V₂CrIr₂CuAl₂ (P4̄m2) by ML-r²SCAN => single-crystal elastic constant C33 275 GPa
Al2SbAs (I-42d) by ML-r2SCAN+rVV10 and r2SCAN => single-crystal elastic constant C33 102 GPa
Fe₈Rh (I4/mmm) by ML-r²SCAN => single-crystal elastic constant C33 252 GPa
AuRh₆Ga₅ (Cmmm) by ML-r²SCAN => single-crystal elastic constant C33 299 GPa
BaSr2Ti2O7 (R3c) by ML-r²SCAN => single-crystal elastic constant C33 226 GPa
Al3MoB4 (Imm2) by ML-r²SCAN => single-crystal elastic constant C33 401 GPa
Ba₄Nb₃Sn (Pmm2) by ML-r²SCAN => single-crystal elastic constant C33 40 GPa
HfTi2Ge3PdAs4 (Pm) by ML-r²SCAN => single-crystal elastic constant C33 199 GPa